ML estimates for possibly hypothetical materials

Q: What does an ML model of a learned potential give for amorphous La57Si31Ta10Ti2 oxynitride with 31% N?
A: The density is 5.62 g/cm³.

Q: What does an ML model of a learned potential give for amorphous Ga74Si18As8?
A: The density is 4.58 g/cm³.